Estimates from a network trained on simulations for materials that may not exist.

According to ML-HSE06, AgAu(OH)2 (space group C2) has an estimated band gap of 1.39 eV. According to ML-r²SCAN+rVV10, the Pmn2_1 AgCd2GaS4 (110)/P4mm BaTiO3 (110) interface (remark: this method failed a lab check) has a work of separation per unit area of 0.82 J m⁻². According to ML-r2SCAN, the (10-10) surface of Sr4Zn3F14 (space group P-62m) (from the bulk band edges) has an ionization potential (IP) of 7.70 eV. According to ML-r2SCAN, tetragonal UBaRbS4(100) surface (space group I4mm, tetragonal) has a surface energy γ of 0.36 J m⁻².